formula & functional & remark & result \\
\hline
CdS0.8125Se0.1875/AlSb on GaAs(001) & ML-HSE06 with spin–orbit coupling & this method failed a lab check & conduction-band edge of AlSb above that of CdS0.8125Se0.1875 0.7 eV \\
AlAs0.75P0.25/Al0.25Ga0.75As0.625Sb0.375 interface on a (110) InP substrate & ML-HSE06 with spin–orbit coupling & this method failed a lab check & conduction-band edge of Al0.25Ga0.75As0.625Sb0.375 above that of AlAs0.75P0.25 0.0 eV \\
In0.5Ga0.5P/Al0.125Ga0.875As0.25P0.75 interface on a (001) GaSb substrate & ML-HSE06 with spin–orbit coupling & this method failed a lab check & conduction-band edge of Al0.125Ga0.875As0.25P0.75 above that of In0.5Ga0.5P -0.1 eV \\
InAs0.8125Sb0.1875/Ga0.25Al0.75P0.1875Sb0.8125 on GaSb(001) & ML-HSE06 with spin–orbit coupling & this method failed a lab check & conduction-band edge of Ga0.25Al0.75P0.1875Sb0.8125 above that of InAs0.8125Sb0.1875 1.2 eV \\
In0.25Ga0.75P0.1875Sb0.8125/In0.3125Al0.6875As0.375Sb0.625 interface on a (110) InAs substrate & ML-HSE06 with spin–orbit coupling & this method failed a lab check & conduction-band edge of In0.3125Al0.6875As0.375Sb0.625 above that of In0.25Ga0.75P0.1875Sb0.8125 0.5 eV \\
Si0.78125Ge0.09375Sn0.125/Ge interface on a (001) Ge substrate & ML-HSE06 with spin–orbit coupling & this method failed a lab check & conduction-band edge of Ge above that of Si0.78125Ge0.09375Sn0.125 0.4 eV \\
In0.0625Ga0.9375As0.5625Sb0.4375/CdS0.8125Se0.1875 interface on a (110) AlAs0.125Sb0.875 substrate & ML-HSE06 with spin–orbit coupling & this method failed a lab check & conduction-band edge of CdS0.8125Se0.1875 above that of In0.0625Ga0.9375As0.5625Sb0.4375 0.0 eV \\
Al0.0625Ga0.9375As0.5Sb0.5/In0.4375Al0.5625Sb interface on a (001) InP substrate & ML-HSE06 with spin–orbit coupling & this method failed a lab check & conduction-band edge of In0.4375Al0.5625Sb above that of Al0.0625Ga0.9375As0.5Sb0.5 0.3 eV \\
InAs0.0625P0.9375/CdS0.625Te0.375 interface on a (001) In0.8125Ga0.1875P substrate & ML-HSE06 with spin–orbit coupling & this method failed a lab check & conduction-band edge of CdS0.625Te0.375 above that of InAs0.0625P0.9375 -0.1 eV \\
Hg0.375Mg0.625Te/Zn0.125Mg0.875S0.0625Te0.9375 interface on a (110) MgTe substrate & ML-HSE06 with spin–orbit coupling & this method failed a lab check & conduction-band edge of Zn0.125Mg0.875S0.0625Te0.9375 above that of Hg0.375Mg0.625Te 0.7 eV \\
Si0.875Sn0.125/Al0.3125Ga0.6875As interface on a (001) GaAs substrate & ML-HSE06 with spin–orbit coupling & this method failed a lab check & conduction-band edge of Al0.3125Ga0.6875As above that of Si0.875Sn0.125 0.5 eV \\
Si0.125Ge0.875/Al0.875Ga0.125P0.5625Sb0.4375 interface on a (110) In0.25Ga0.75As substrate & ML-HSE06 with spin–orbit coupling & this method failed a lab check & conduction-band edge of Al0.875Ga0.125P0.5625Sb0.4375 above that of Si0.125Ge0.875 0.2 eV \\